Machine-learning estimates, not calculations

| Crystal | Space group | System | Theory | Result |
|---|---|---|---|---|
| diamond cubic silicon | Fd$\bar{3}$m | S-Mn pair (S$_{\mathrm{Si}}$–Mn$_{\mathrm{i}}$) | ML-HSE06 hybrid DFT | pair binding energy (energy cost of separating the pair) for (S$_{\mathrm{Si}}$-Mn$_{\mathrm{i}}$)$^{0}$ formed from S$_{\mathrm{Si}}^{0}$ + Mn$_{\mathrm{i}}^{0}$ 1.5 eV |
| α-aluminum oxide | - | P-N pair (P$_{\mathrm{O}}$–N$_{\mathrm{i}}$) | ML-HSE06 hybrid DFT | pair binding energy (energy cost of separating the pair) for (P$_{\mathrm{O}}$-N$_{\mathrm{i}}$)$^{+6}$ formed from P$_{\mathrm{O}}^{+4}$ + N$_{\mathrm{i}}^{+2}$ -0.16 eV |